## BaGa2O4 in No. 91, T/K = 300
ML-r²SCAN+U results
lattice thermal conductivity κl in the c direction: 1.80 W/m·K

## AgInSe2 in No. 115, T/K = 300
ML-r²SCAN+rVV10 results
lattice thermal conductivity κl in the c direction: 0.56 W/m·K

## K2CaV2O5(CO3) in No. 182, T/K = 300
ML-r²SCAN results
lattice thermal conductivity κl in the c direction: 0.96 W/m·K

## orthorhombic Li4SnS4, T/K = 300
ML-r²SCAN results
lattice thermal conductivity κl in the c direction: 1.62 W/m·K

## RuCuAsO4 in C2/c, at 300 K
ML-r²SCAN results
lattice thermal conductivity κl in the c direction: 5.9 W/m·K

## CaZn4Te5 in No. 156, T/K = 300
ML-r²SCAN results
lattice thermal conductivity κl in the c direction: 2.67 W/m·K

## Ba2Si5N8 in Cc, at 300 K
ML-r²SCAN results
lattice thermal conductivity κl in the c direction: 11.8 W/m·K

## TaMnO4 in I41md, at 300 K
ML-r²SCAN+U results
lattice thermal conductivity κl in the c direction: 8.1 W/m·K

## CaTi2O2(VO4)2 in No. 14, T/K = 300
ML-r²SCAN+U results
lattice thermal conductivity κl in the c direction: 2.98 W/m·K

## CsPbPuI6 in No. 149, T/K = 300
ML-r²SCAN+U+rVV10 results
lattice thermal conductivity κl in the c direction: 0.310 W/m·K

## Sr2Cu(LaO3)2 in No. 14, T/K = 300
ML-r²SCAN results
lattice thermal conductivity κl in the c direction: 2.53 W/m·K

## FeWF6 in No. 148, T/K = 300
ML-r²SCAN+U results
lattice thermal conductivity κl in the c direction: 5.8 W/m·K